Machine-learning estimates, not calculations

ML-HSE06 predicts that a Ta–Zn defect pair (TaAl–ZnAl) in sapphire (alumina) has a binding energy (neutral defects, positive = bound) of 5.56 eV.